Values estimated by a neural network for materials that may not exist (not first-principles results)

We ran ML-DFT-r2SCAN on orthorhombic Hf2Co2Cu [Immm] and found that its real part of the relative permittivity at 633 nm is -0.4.
When Sb8Au3Ag2 [Cmmm] is calculated with ML-DFT-r2SCAN, the real part of the relative permittivity at 633 nm is -16.5.
When cubic CuIn8O8 [Fm-3m] is calculated with ML-DFT-r2SCAN, the real part of the relative permittivity at 633 nm is 5.0.
We ran ML-DFT-r2SCAN on orthorhombic ordered Ba0.5Ca0.5Cu [Cmm2] and found that its real part of the relative permittivity at 633 nm is -8.2.